According to ML-r²SCAN+rVV10, CaMg4Se6Sr in Pmn21, No. 31 (absolute temperature 300 K) has a median phonon lifetime (heat-carrying modes) of 6.5 ps.
At the ML-r²SCAN+U level, CrMgO7P2 in P21/c, No. 14 (absolute temperature 300 K) shows a median phonon lifetime (heat-carrying modes) of 6.8 ps.
According to ML-r2SCAN, LaOSe in I-4m2, No. 119 (absolute temperature 300 K) has a median phonon lifetime (heat-carrying modes) of 4.08 ps.
At the ML-r²SCAN+rVV10 level, potassium trithiostannate (K2SnS3) in C2/m, No. 12 (absolute temperature 300 K) shows a median phonon lifetime (heat-carrying modes) of 5.5 ps.
According to ML-r2SCAN, B3CaInO7 in Cmme, No. 67 (absolute temperature 300 K) has a median phonon lifetime (heat-carrying modes) of 4.5 ps.
According to ML-r²SCAN+rVV10, Al5As3S3 in Pmc21 (at 300 K) has a median phonon lifetime (heat-carrying modes) of 62 ps.
At the ML-r2SCAN level, BLa3S6 in Cmc21, No. 36 (absolute temperature 300 K) shows a median phonon lifetime (heat-carrying modes) of 20.0 ps.
According to ML-r²SCAN+rVV10, AgInSTe in I212121, No. 24 (absolute temperature 300 K) has a median phonon lifetime (heat-carrying modes) of 6.6 ps.
According to ML-r²SCAN+rVV10, BaCaIn4Se4Sn2Te4 in R-3m, No. 166 (absolute temperature 300 K) has a median phonon lifetime (heat-carrying modes) of 3.97 ps.
According to ML-r2SCAN, BeCd3Se4 in P-1, No. 2 (absolute temperature 300 K) has a median phonon lifetime (heat-carrying modes) of 53 ps.
At the ML-r2SCAN level, Ag2F12OZr3 in R-3m, No. 166 (absolute temperature 300 K) shows a median phonon lifetime (heat-carrying modes) of 1.95 ps.
According to ML-r²SCAN+rVV10, AgBaS4Se4Sn4 in P21, No. 4 (absolute temperature 300 K) has a median phonon lifetime (heat-carrying modes) of 7.5 ps.
At the ML-r²SCAN+rVV10 level, Ag2In2OSTe2 in I-42d, No. 122 (absolute temperature 300 K) shows a median phonon lifetime (heat-carrying modes) of 4.4 ps.
According to ML-r2SCAN, CrPS in Pnma, No. 62 (absolute temperature 300 K) has a median phonon lifetime (heat-carrying modes) of 21.5 ps.
At the ML-r²SCAN+U level, CdKN3O6 in R3, No. 146 (absolute temperature 300 K) shows a median phonon lifetime (heat-carrying modes) of 3.53 ps.
At the ML-r2SCAN level, potassium chloroaurate (KAuCl4) in I4/mcm, No. 140 (absolute temperature 300 K) shows a median phonon lifetime (heat-carrying modes) of 8.0 ps.
According to ML-r²SCAN+rVV10, Sr2SbI in R-3m (at 300 K) has a median phonon lifetime (heat-carrying modes) of 5.8 ps.
At the ML-r²SCAN+U level, CoCuGeNbO7 in P21/c, No. 14 (absolute temperature 300 K) shows a median phonon lifetime (heat-carrying modes) of 9.5 ps.
According to ML-r²SCAN+U, Fe4O8P2S7W2 in Pmm2, No. 25 (absolute temperature 300 K) has a median phonon lifetime (heat-carrying modes) of 15.3 ps.
At the ML-r²SCAN+U level, gallium orthoniobate (GaNbO4) in P2/c, No. 13 (absolute temperature 300 K) shows a median phonon lifetime (heat-carrying modes) of 5.6 ps.
According to ML-r²SCAN+U, CaMnRuO6 in P312 (at 300 K) has a median phonon lifetime (heat-carrying modes) of 6.1 ps.
At the ML-r2SCAN level, Mg3MoO6 in R-3, No. 148 (absolute temperature 300 K) shows a median phonon lifetime (heat-carrying modes) of 3.96 ps.
At the ML-r²SCAN+rVV10 level, AsBa2MgSb in Cmc21, No. 36 (absolute temperature 300 K) shows a median phonon lifetime (heat-carrying modes) of 14.4 ps.
According to ML-r²SCAN+rVV10, Bi2CaO4 in C2/m, No. 12 (absolute temperature 300 K) has a median phonon lifetime (heat-carrying modes) of 8.6 ps.